Estimates from a network trained on simulations for known or invented materials (not simulated directly):

ML-r²SCAN gives Te and Ag on each other's sites in Ag3SnTe3 (space group P21/c) (charge: 0) an antisite pair formation energy (nearby sites) of 1.59 eV.